Q: What does ML-r²SCAN give for amorphous Co–Ni–P (45 at.% Co, 26 at.% Ni and 29 at.% P) (remark: a learned potential made the glass)?
A: The density ρ is 7.73 g cm⁻³.

Q: What does ML-r2SCAN+rVV10 give for TlYbI3 (I-43m)?
A: The E_f is -1.33 eV per atom.

Q: What does ML-r2SCAN+U give for rhombohedral TlMn₁₅CrSi₇O₃₂ (R3m)?
A: The bulk modulus is 140 GPa.

Task: estimate the ML-HSE06 + spin-orbit coupling result for the ZnSe/InAlP (In fraction 0.375) heterojunction grown on GaAs(110) (remark: this method failed a lab check).
Answer: conduction band offset of the second layer with respect to the first layer 0.07 eV

Task: estimate the ML-HSE result for amorphous Si51Ta49 oxide (remark: a learned potential made the glass).
Answer: predicted Eg including tail states 5.08 eV

Task: estimate the ML-r2SCAN with HSE06's shift result for amorphous Fe66Hf34 oxynitride with 19% N (remark: a learned potential made the glass; this method failed a lab check).
Answer: predicted Tauc-plot optical bandgap 3.46 eV

Q: What does ML-r²SCAN give for Zr3CoN (Cmcm)?
A: The bulk modulus is 157 GPa.

Task: estimate the ML-r2SCAN0 result for monoclinic K₃ReO₅ (P2₁) (remark: without LO-TO splitting).
Answer: ω_max(Γ) 941 cm^-1

Task: estimate the ML-r²SCAN result for amorphous aluminum barium oxide (Ba/(Al+Ba) = 0.09) (remark: a learned potential made the glass).
Answer: static dielectric constant 8.9

Q: What does ML-r2SCAN+U give for a (001) slab of triclinic Ni₃Al₄(PO₄)₆ (P1̄) (from the bulk band edges)?
A: The ionization energy is 7.98 eV.

Task: estimate the ML-r2SCAN+rVV10 result for Cu3Au(111) on Al-ended Ti3AlC2(0001) (312 MAX structure) (remark: this method failed a lab check).
Answer: interface separation energy 3.10 J/m2

Q: What does ML-r2SCAN+U give for triclinic Zn₂TbTaO₆ (P1)?
A: The mh* is 2.74 m_e.

Task: estimate the ML-r2SCAN+rVV10 result for the P3̄m1 Ta₂C (011̄1)/P4₂/mnm SnO₂ (110) interface (remark: this method failed a lab check).
Answer: work of separation per unit area 2.58 J/m2

Task: estimate the ML-r2SCAN+rVV10 with HSE06 band edges result for P4/ncc Sr3SiO5(110) on C2/m Gd3BiO3(20-1), fit 2 (remark: 4f levels left out).
Answer: valence band offset of the film with respect to the substrate -3.78 eV

Task: estimate the ML-r2SCAN+U+rVV10 result for triclinic LaLiMnCl₆ (P1).
Answer: E_f -2.20 eV per atom

Task: estimate the ML-r2SCAN+rVV10 result for the Ta-ended ε-Fe2N-structured Ta₂N (101̄1)–Bi (0001) interface (remark: this method failed a lab check).
Answer: interface separation energy 2.45 J/m2